Machine-learning estimates for real and hypothetical materials (not simulated directly):

## amorphous Hf<sub>0.63</sub>Al<sub>0.3</sub>La<sub>0.07</sub>O<sub>1.81</sub>
ML-r²SCAN+rVV10 results
remark: a learned potential made the glass
E-modulus: 144 GPa